Surrogate-model predictions

{"compound": "film of Zn2V2O7(110) on InGaO3(0001)", "method": "surrogate r²SCAN+rVV10", "W_sep [J/m^2]": 1.48}
{"compound": "film of Co2MnGe(110) on InS(010)", "method": "surrogate r²SCAN+rVV10", "remark": "this method failed a lab check: work of separation", "W_sep [J/m^2]": 1.79}